Approximate values from a learned model for known or invented materials

[ML-hybrid DFT (HSE06)] tetragonal barium pyrovanadate (P42/mcm), point defect N_O (remark: further charges may be stable): (+/0) level relative to the valence band maximum = 1.55 eV
[ML-r2SCAN with HSE06 band edges] MgGeN2 (I-42d), Ge on Mg's site (remark: further charges may be stable): (+/0) level relative to the valence band maximum = 3.20 eV